Surrogate-model predictions

Compound  Theory  Remark  Result
tetragonal ZrSiSe(001)/tetragonal Y<sub>2</sub>BiO<sub>2</sub>(101) stack  ML-r2SCAN+rVV10  -  ideal work of separation (W<sub>sep</sub>) 0.8 J/m^2
TiO<sub>2</sub>(101) (I4<sub>1</sub>/amd)/orthorhombic GeS(100) stack  ML-r2SCAN+rVV10  -  ideal work of separation (W<sub>sep</sub>) 0.3 J/m^2
cubic Nb<sub>3</sub>Al<sub>2</sub>C(110)/hexagonal BaAgSb(10-10) stack  ML-r2SCAN+rVV10  this method failed a lab check: work of separation  ideal work of separation (W<sub>sep</sub>) 1.6 J/m^2
orthorhombic Bi<sub>2</sub>SiO<sub>5</sub>(100)/cubic RbBr(100) stack  ML-r2SCAN+rVV10  -  ideal work of separation (W<sub>sep</sub>) 0.5 J/m^2
hexagonal Si<sub>3</sub>N<sub>4</sub>(0001)/trigonal La<sub>2</sub>O<sub>3</sub>(0001) stack  ML-r2SCAN+rVV10  -  ideal work of separation (W<sub>sep</sub>) 3.3 J/m^2
tetragonal YB<sub>4</sub>(110)/TiSi<sub>2</sub>(010) (Fddd) stack  ML-r2SCAN+rVV10  -  ideal work of separation (W<sub>sep</sub>) 2.8 J/m^2
tetragonal Ta<sub>3</sub>B<sub>2</sub>(111)/tetragonal PtS(101) stack  ML-r2SCAN+rVV10  this method failed a lab check: work of separation  ideal work of separation (W<sub>sep</sub>) 3.4 J/m^2
orthorhombic SrZrO<sub>3</sub>(010)/SnSe(010) (Cmcm) stack  ML-r2SCAN+rVV10  -  ideal work of separation (W<sub>sep</sub>) 0.9 J/m^2
cubic YIr<sub>2</sub>(110)/kesterite-type Cu<sub>2</sub>ZnSnS<sub>4</sub>(100) stack  ML-r2SCAN+rVV10  this method failed a lab check: work of separation  ideal work of separation (W<sub>sep</sub>) 2.2 J/m^2
Fd-3m Si(100) on Pm-3m KMgF3(110)  ML-r2SCAN+rVV10  -  ideal work of separation (W<sub>sep</sub>) 1.1 J/m^2
tetragonal CuAu(001)/α-GaF<sub>3</sub>(10-14) stack  ML-r2SCAN+rVV10  this method failed a lab check: work of separation  ideal work of separation (W<sub>sep</sub>) 1.1 J/m^2
face-centered cubic Au(110)/hexagonal SrIn<sub>2</sub>P<sub>2</sub>(0001) stack  ML-r2SCAN+rVV10  this method failed a lab check: work of separation  ideal work of separation (W<sub>sep</sub>) 2.2 J/m^2
Fm-3m LuS(100) on R-3c LaCuO3(01-12)  ML-r2SCAN+rVV10  -  ideal work of separation (W<sub>sep</sub>) 6.5 J/m^2
hexagonal TlInS<sub>2</sub>(10-12)/cubic TlBr(110) stack  ML-r2SCAN+rVV10  -  ideal work of separation (W<sub>sep</sub>) 0.4 J/m^2
Pb(111) on CaO(110)  ML-r2SCAN+rVV10  this method failed a lab check: a work of adhesion's change between two substrates  separation work 0.9 J/m^2
R-3m B13C2(01-15) on Fm-3m NaBr(100)  ML-r2SCAN+rVV10  this method failed a lab check: work of separation  ideal work of separation (W<sub>sep</sub>) 0.4 J/m^2
orthorhombic Cu<sub>2</sub>SnTe<sub>3</sub>(121)/tetragonal Ti<sub>5</sub>Te<sub>4</sub>(100) stack  ML-r2SCAN+rVV10  -  ideal work of separation (W<sub>sep</sub>) 0.7 J/m^2
hexagonal perovskite Ba<sub>5</sub>Ta<sub>4</sub>O<sub>15</sub>(0001)/orthorhombic LaGaO<sub>3</sub>(110) stack  ML-r2SCAN+rVV10  -  ideal work of separation (W<sub>sep</sub>) 1.1 J/m^2
P3121 GeO2(10-10) on Pbam Ca2SnO4(010)  ML-r2SCAN+rVV10  -  ideal work of separation (W<sub>sep</sub>) 2.6 J/m^2
orthorhombic CuSe<sub>2</sub>(010)/tetragonal Fe<sub>2</sub>B(001) stack  ML-r2SCAN+rVV10  -  ideal work of separation (W<sub>sep</sub>) 2.6 J/m^2
Al<sub>3</sub>Sc(111) on HfC(110)  ML-r2SCAN+rVV10  this method has passed no lab check, and failed one on pairs that react  separation work 4 J/m^2
cubic TbHg(100)/tetragonal NbRu(110) stack  ML-r2SCAN+rVV10  -  ideal work of separation (W<sub>sep</sub>) 3.5 J/m^2
Pm-3m TiIr3(110) on Pm-3m MgAg(110)  ML-r2SCAN+rVV10  -  ideal work of separation (W<sub>sep</sub>) 3.6 J/m^2
Pm-3m NiAl(110) on R32 Ni3Se2(10-11)  ML-r2SCAN+rVV10  -  ideal work of separation (W<sub>sep</sub>) 1.8 J/m^2